Estimated by a model fitted to DFT

- cubic cesium chloride (100)/skutterudite iridium triarsenide (100) stack: estimated r²SCAN+rVV10 work of separation 0.33 J/m²
- Fm-3m ZrB12(111) on Pm-3m TbHg(110): estimated r²SCAN+rVV10 work of separation 3.46 J/m²
- P63/mmc Sr(10-10) on P-3m1 CaZn2As2(0001): estimated r²SCAN+rVV10 (remark: this method failed a lab check: work of separation) work of separation 1.41 J/m²
- hexagonal zirconium diboride (10-11)/delafossite PtCoO2 (01-12) stack: estimated r²SCAN+rVV10 work of separation 3.25 J/m²
- rhombohedral Bi2GeTe4 (0001)/tetragonal KInTe2 (100) stack: estimated r²SCAN+rVV10 work of separation 0.23 J/m²
- Pm-3m AuZn(110) on Immm Ti3B4(001): estimated r²SCAN+rVV10 work of separation 2.89 J/m²
- tetragonal Hf5Te4 (110)/cubic ZrRu (100) stack: estimated r²SCAN+rVV10 work of separation 2.77 J/m²
- tetragonal niobium phosphide (001)/vacancy-ordered double perovskite cesium zirconium chloride (100) stack: estimated r²SCAN+rVV10 (remark: this method failed a lab check: work of separation) work of separation 0.44 J/m²